Task: estimate the ML-DFT (r2SCAN) result for La4PdZn intermetallic (P4/mmm, tetragonal).
Answer: Debye temperature 182 K

Q: What does ML-DFT (r2SCAN) give for lanthanum magnesium silicide (LaMgSi3) (I-4m2, tetragonal)?
A: The Debye temperature is 363 K.

Task: estimate the ML-r2SCAN+rVV10 result for scandium bismuth antimonide (Sc6Bi5Sb) (C2/m, monoclinic).
Answer: Debye temperature 255 K

Q: What does ML-DFT (r2SCAN) give for Na6Mg3(BO3)4 (I-42m)?
A: The Debye temperature is 505 K.

Task: estimate the ML-DFT (r2SCAN) result for Pt4GeSb3 (Pca21, orthorhombic).
Answer: Debye temperature 218 K

Q: What does ML-DFT (r2SCAN) give for copper cobalt aluminum oxide (CuCoAlO4) (P4122, tetragonal)?
A: The Debye temperature is 636 K.

Task: estimate the ML-r2SCAN+rVV10 result for Ge6MoW2O21 (C2221, orthorhombic).
Answer: Debye temperature 387 K

Task: estimate the ML-DFT (r2SCAN) result for RhAsS (Pca21).
Answer: Debye temperature 490 K

Q: What does ML-DFT (r2SCAN) give for Sr2IrSi2 (C2/m)?
A: The Debye temperature is 284 K.

Task: estimate the ML-DFT (r2SCAN) result for Sc8C2O (C2/m, monoclinic).
Answer: Debye temperature 485 K

Task: estimate the ML-DFT (r2SCAN) result for TiZn4 intermetallic (I4/m, tetragonal).
Answer: Debye temperature 341 K

Q: What does ML-DFT (r2SCAN) give for YRh8Al4 (I4/mmm)?
A: The Debye temperature is 395 K.

Q: What does ML-DFT (r2SCAN) give for SmPd2N2 (Fddd)?
A: The Debye temperature is 293 K.

Task: estimate the ML-DFT (r2SCAN) result for Cu2Ni3Ag6As12Au13 (Cccm, orthorhombic).
Answer: Debye temperature 188 K

Task: estimate the ML-DFT (r2SCAN) result for yttrium niobium boride (Y2NbB6) (P6/mmm, hexagonal).
Answer: Debye temperature 868 K

Q: What does ML-DFT (r2SCAN) give for LaMnPt2 intermetallic (P-6m2, hexagonal)?
A: The Debye temperature is 220 K.

Task: estimate the ML-DFT (r2SCAN) result for chromium aluminum boride (Cr2AlB6) (P6/mmm, hexagonal).
Answer: Debye temperature 1036 K

Task: estimate the ML-DFT (r2SCAN) result for SrAlSn3 (I4mm).
Answer: Debye temperature 149 K

Q: What does ML-r2SCAN+rVV10 give for La4BTe2Se (P2/m, monoclinic)?
A: The Debye temperature is 251 K.

Task: estimate the ML-r2SCAN+U result for Na4Ge2Te3Mo3O16 (P-1, triclinic).
Answer: Debye temperature 324 K

Q: What does ML-DFT (r2SCAN) give for Sr2PdAu intermetallic (P21/m, monoclinic)?
A: The Debye temperature is 189 K.

Q: What does ML-DFT (r2SCAN) give for Yb5Cd3 (I4/mcm)?
A: The Debye temperature is 143 K.

Q: What does ML-r2SCAN+rVV10 give for silver indium telluride (Ag2InTe3) (Cc, monoclinic)?
A: The Debye temperature is 119 K.

Task: estimate the ML-DFT (r2SCAN) result for NiSnSr2 intermetallic (P-3m1, trigonal).
Answer: Debye temperature 193 K

Q: What does ML-DFT (r2SCAN) give for Li9Mg3Ir4Ru intermetallic (I4mm, tetragonal)?
A: The Debye temperature is 328 K.

Task: estimate the ML-DFT (r2SCAN) result for CaSn4 intermetallic (Cmcm, orthorhombic).
Answer: Debye temperature 173 K

Q: What does ML-DFT (r2SCAN) give for CeAl2PtW4 intermetallic (P-31m, trigonal)?
A: The Debye temperature is 307 K.

Task: estimate the ML-DFT (r2SCAN) result for ordered Al4.5Ga4.5Co13 (Ima2, orthorhombic).
Answer: Debye temperature 509 K

Task: estimate the ML-r2SCAN+rVV10 result for Sr2TaAs3 (Cmcm).
Answer: Debye temperature 237 K

Q: What does ML-DFT (r2SCAN) give for Na2BeGeSe4 (I-4, tetragonal)?
A: The Debye temperature is 197 K.

Task: estimate the ML-DFT (r2SCAN) result for La2Zn2Al intermetallic (Cmmm, orthorhombic).
Answer: Debye temperature 232 K

Q: What does ML-DFT (r2SCAN) give for AgSn2(AsO4)3 (Pmn21, orthorhombic)?
A: The Debye temperature is 356 K.